# Output of a DFT surrogate for real and hypothetical materials

When Rh2CrGe [Fm-3m] is calculated with ML-r²SCAN, the interband ε2 (0.5 eV) is 31.1.
When Y₃Te₂S [#71] is calculated with ML-r²SCAN, the interband ε2 (0.5 eV) is 34.3.
When ordered Na₀.₅Li₁.₅Ge [#62] is calculated with ML-r²SCAN, the interband ε2 (0.5 eV) is 19.2.
When AlNiRu₂ [#139] is calculated with ML-r²SCAN, the interband ε2 (0.5 eV) is 76.